Output of a DFT surrogate for known or invented materials (not calculations).

compound; space group; system; functional; VBM depth below vacuum [eV]
SrNbF6; C2/m; (100) surface, from the bulk band edges; ML-hybrid DFT (HSE06); 5.51